Surrogate-model predictions

{"formula": "monoclinic hafnium oxide", "case": "Vac_{O}-mediated Se_{O} diffusion, q = +2", "xc": "estimated DFT (r2SCAN)", "migration barrier [eV]": 2.83}